Estimates for ideal, clean interfaces

Calculations on a platinum manganese (001) (P4/mmm)/lanthanum tristannide (110) (Pm3̄m) stack with ML-estimated r2SCAN+rVV10 yield a work of separation W_sep of 2.6 J m⁻².
Calculations on a copper monotelluride (001) (Pmmn)/Hf₃Te₂(001) (I4/mmm) stack with ML-estimated r2SCAN+rVV10 yield a work of separation W_sep of 0.3 J m⁻².
With ML-estimated r2SCAN+rVV10, we obtain for a zirconium(0001) (P6₃/mmc)/molybdenum(100) (Im3̄m) stack a work of separation W_sep of 4.8 J m⁻².
Calculations on a HgIn(011̄2) (R3̄m)/Ni₃Ge(100) (Pm3̄m) stack with ML-estimated r2SCAN+rVV10 yield a work of separation W_sep of 3 J m⁻².
Calculations on an AuZn(110) (Pm3̄m)/zinc fluoride (110) (P4₂/mnm) stack with ML-estimated r2SCAN+rVV10 (remark: this method failed a lab check: work of separation) yield a work of separation W_sep of 0.6 J m⁻².
With ML-estimated r2SCAN+rVV10, we obtain for an indium(110) (I4/mmm)/platinum(II) sulfide (101) (P4₂/mmc) stack (remark: this method failed a lab check: work of separation) a work of separation W_sep of 1.6 J m⁻².
With ML-estimated r2SCAN+rVV10, we obtain for a silicon carbide (100) (F4̄3m)/rubidium telluride (111) (Fm3̄m) stack a work of separation W_sep of 0.3 J m⁻².
With ML-estimated r2SCAN+rVV10, we obtain for Fm-3m Pb(100) on R-3m TlErS2(0001) (remark: this method failed a lab check: work of separation) a work of separation W_sep of 0.3 J m⁻².
Calculations on a vanadium(100) (Im3̄m)/barium oxide (100) (Fm3̄m) stack with ML-estimated r2SCAN+rVV10 (remark: this method failed a lab check: work of separation) yield a work of separation W_sep of 1.1 J m⁻².
With ML-estimated r2SCAN+rVV10, we obtain for a diplatinum silicide (101) (I4/mmm)/MnIr(110) (P4/mmm) stack a work of separation W_sep of 3.7 J m⁻².
With ML-estimated r2SCAN+rVV10, we obtain for a RuAl₂(101) (Fddd)/silica(101̄0) (P3₂21) stack a work of separation W_sep of 2.7 J m⁻².
Calculations on a gallium nitride (100) (F4̄3m)/tetracalcium trialuminate (100) (I4̄3m) stack with ML-estimated r2SCAN+rVV10 yield a work of separation W_sep of 2.4 J m⁻².
Calculations on a ScPt₃(100) (Pm3̄m)/V₃B₄(001) (Immm) stack with ML-estimated r2SCAN+rVV10 yield a work of separation W_sep of 4.7 J m⁻².
Calculations on a silver(111) (Fm3̄m)/Sb₂AsS₂(201̄) (C2/m) stack with ML-estimated r2SCAN+rVV10 (remark: this method failed a lab check: work of separation) yield a work of separation W_sep of 0.9 J m⁻².
With ML-estimated r2SCAN+rVV10, we obtain for Fm-3m YPo(100) on I4/m Nb4N5(100) a work of separation W_sep of 2.3 J m⁻².
With ML-estimated r2SCAN+rVV10, we obtain for P63/mmc Be(10-11) on P-6m2 MoP(10-10) a work of separation W_sep of 2.3 J m⁻².